Calculated results with some random noise added

- HfO2 (Pca21), substitutional Mg on the Hf site directly beside a single N atom replacing O: approximate HSE06 (remark: the host may rearrange around Mg_Hf–N_O(0); Mg_Hf–N_O(-1) has rearranged away from the named sites; the host may rearrange around Mg_Hf–N_O(-1)) position of the 0/-1 level above the VBM 2.69 eV